Formula  Functional  Electron barrier from Si into AlF3 [eV]
AlF3(01-12) (R-3c)/Si(110) (Fd-3m), fit 3  ML-r2SCAN+rVV10 with HSE06 band edges  2.50